In place of calculations or measurements, all entries below give a machine-learned model's estimate of what the named method would yield. Some random noise has been added.

The value we adopt for the ML-HSE06 pair dissociation energy (energy needed to split the neutral pair into isolated neutral defects) of silicon with Sc on the Si sublattice sitting right next to one C atom in an interstitial position is about 2.4 eV.
ML-r2SCAN | Na(110) in contact with TaN-ended TaN(0001) (ε-TaN structure) across an interface containing 2.1 atoms/nm² of F (remark: not checked against measurements) | relaxed interfacial work of separation | about 1.6 J/m²
Next is an interface holding H at 2/3 monolayer coverage between Cd(0001) and B-ended aluminium diboride-type ZrB2(0001) (remark: not checked against measurements), where ML-r2SCAN puts the film-substrate work of separation (including relaxation, with the impurity remaining on the surface where it is more stable) at about 0.33 J/m2.
ML-r2SCAN puts the interfacial dopant segregation energy for O at an interstitial site at the interface of SiGe(001) with an overlayer of amorphous SiO1.22N0.52 (remark: an idealized interface; a learned potential made the glass) at about -1.5 eV.
This section concerns interstitial Zr with one Pd atom in an interstitial position as its nearest neighbour in zinc-blende ZnSe (remark: all defects neutral), whose pair binding energy in ML-HSE06 is 1.5 eV.
The ML-r2SCAN prediction for the segregation energy (dopant energy at the best interface site minus that inside the semiconductor) of a single Au interstitial at the ZrOs (relaxed from COD 1523503)/Si(001) interface (remark: an idealized interface) is about -2.15 eV.
For Li at an interstitial site as a nearest neighbour of a single Na atom replacing Ti in SrTiO3, ML-HSE06 gives the binding energy (separated minus paired, all defects neutral) as 3.5 eV.
System: Re at a site normally held by Al with Ru at an interstitial site as its nearest neighbour in Al2O3 (C2/m); functional: ML-HSE06; binding energy (energy released when two neutral defects form a neutral pair): 2.6 eV.
The ML-HSE06 prediction for the pair binding energy (neutral charge states, negative if unbound) of Be substituting for Te and the Ti adatom on neighbouring sites in monolayer MoTe2 is 0.2 eV.
With the ML-HSE06 functional, the pairing energy (isolated neutral defects minus neutral pair, positive if bound) for Au occupying one In site adjacent to one W atom in place of a host In atom in InGaAs2 (P-4m2) works out to 0.6 eV.
In ML-HSE06, the defect-pair binding energy associated with a single Ni interstitial and H substituting for Ge side by side in Ge (Fd-3m) (remark: all defects neutral) is 2.4 eV.
For a system consisting of the Ru_i defect adjacent to Bi on the Zn sublattice in wurtzite ZnO, the ML-HSE06 binding energy (separated minus paired, all defects neutral) is 0.71 eV.
The ML-r2SCAN value of the relaxed interfacial work of separation for baddeleyite-type HfO2(111) coated with Ag(111), with a sheet density of 8.2e14 S atoms per cm² at the boundary (remark: not checked against measurements) is about 0.1 J/m².
ML-r2SCAN | a substitutional Mg atom at an interface site in the HfW2 (relaxed from COD 1538989)/Si(110) stack (remark: an idealized interface) | segregation energy (dopant energy at the best interface site minus that inside the semiconductor) | about -3.68 eV
The ML-r2SCAN functional places the interface segregation energy for the TiB2 (AlB2 type)/Si(111) heterointerface hosting substitutional Sn on the Si site (remark: an idealized interface) at -0.58 eV.
As for ZnTe (F-43m) containing the H_i defect and substitutional Cd on the Zn site as nearest neighbours, the neutral-state binding energy with ML-HSE06 comes out at 0.9 eV.
Using ML-HSE06, we find that the incremental binding energy (separate cluster and interstitial minus the combined complex, all neutral) for a single Ga2V defect in Ge (Fd-3m) with Ag at an interstitial site attached is about 3.30 eV.
